# Learned estimates of DFT results for materials that may not exist (not simulated directly)

The (001) surface of Ca12PdV7O32 (P1) (from the bulk band edges) was studied in ML-DFT-HSE06, where its IP equals 6.3 eV.
Mo2CdLa2Ba2O12 (0001) (R-3, rhombohedral) (from the bulk band edges) was studied in ML-DFT-HSE06, where its IP equals 5.8 eV.
Within ML-DFT-r2SCAN, AlDy3S6 (110) (Cmc21, orthorhombic) (from the bulk band edges) (remark: 4f levels left out) is found to have an IP of 6.1 eV.
The (0001) face of indium monosulfide (InS) (P63/mmc, hexagonal) (from the bulk band edges) was studied in ML-DFT-HSE06, where its IP equals 6.2 eV.
Within ML-DFT-r2SCAN, W5Y2La8Li2O28 (100) (P21, monoclinic) (from the bulk band edges) is found to have an IP of 2.9 eV.
MnMg3O4 (001) (Pmmm, orthorhombic) (from the bulk band edges) was studied in ML-DFT-HSE06, where its IP equals 4.5 eV.
Within ML-DFT-r2SCAN, FeCa3N3 (0001) (P63/m, hexagonal) (from the bulk band edges) is found to have an IP of 3.0 eV.
The (110) face of potassium hexabromoplatinate(IV) (K2PtBr6) (Fm-3m, cubic) (from the bulk band edges) was studied in ML-DFT-HSE06, where its IP equals 7.4 eV.